Compound, Theory, Remark, Valence offset (film less substrate) [eV]
K₂Te(110)/LaCuO₂(011̄2), ML-r²SCAN+rVV10 with HSE06 band edges, -, 0.60
P-3m1 Tm2O2S(01-11) on F-43m GaN(110), ML-r²SCAN+rVV10 with HSE06 band edges, 4f levels left out, -0.03
Fm-3m RbF(100) on P63/mmc CuScO2(10-10), ML-r²SCAN+rVV10 with HSE06 band edges, -, -4.07
ZrGeO₄(001)/CaMg₂As₂(101̄1), ML-r²SCAN+rVV10 with HSE06 band edges, -, -4.47
"Pmc21 AlInN2(010) [wurtzite (10-10)] on F-43m GaP(111)A, fit 3", ML-r²SCAN+rVV10 with HSE06 band edges, -, -1.17
K₂Se₃(100)/GaAs(110), ML-r²SCAN+rVV10 with HSE06 band edges, -, -0.74
LaN(100)/InGaO₃(101̄2), ML-r²SCAN+rVV10 with HSE06 band edges, -, 3.23
BaNiO₃(112̄0)/AgAlTe₂(101), ML-r²SCAN+rVV10 with HSE06 band edges, -, -2.36
Fd-3m ZnCr2O4(111) on Fdd2 PdF4(110), ML-r²SCAN+rVV10 with HSE06 band edges, -, 0.44
LiBr(100)/Bi₂GeO₅(100), ML-r²SCAN+rVV10 with HSE06 band edges, -, 0.79
TiS₃(001)/Ca₂Ge(001), ML-r²SCAN+rVV10 with HSE06 band edges, -, -0.68
RbLaS₂(101̄1)/SrF₂(110), ML-r²SCAN+rVV10 with HSE06 band edges, -, 3.94